Estimates, from a fitted model

Each compound, then its ML-estimated bandgap [eV]
La0.7Bi1.3S3: 1.11
Rb0.1Cs0.9PbI3: 1.85
Ca2YbSbO6: 3.37
Ag3AsSe4: 0.93
Ba0.8Hg1.2HfS2Se2 (I4/mmm, #139): 1.92
MnSiAg2S4: 2.74
K3Lu0.99Ce0.01P2O8: 7.58
LiCd2InS4: 2.91
CsPPb0.25Ba0.75O4: 4.75
Ga2CuAsS2: 1.64
Zn3AsN (Pm-3m, #221): 0.82
La4AlSbSe9: 1.64
Y0.06P1.94Pb3S8: 2.36
Sr2Ga1.9Al0.1S5: 3.51
Rb1.9Li0.1CdO2: 2.82
thallium tin triiodide: 1.93
CrInS3: 1.19
ZrS0.02Se1.98: 1.13
CsNaHfS3: 2.64
Lu2Ti1.9Zr0.1O7: 3.59
calcium thiosilicate (Ama2, #40): 3.77
YFe4H6C6O15: 2.97
Li0.9Cu0.1As: 1.12
Cu0.645Ga0.615Sn0.19Ge0.19S2: 1.92
Ca2TaCoO6: 2.13
NaBi0.99Sb0.01Se2 (R-3m, #166): 0.66
La3In2ISe7: 1.76
Ba1.7Mg0.3SiTe2Se2: 2.01
P212121 CsSmPtO4: 2.07
KFeSe2O6: 2.62
Tl1.8Cu0.2SnAs2S6: 1.55
Li2SnRe2TeO10: 2.88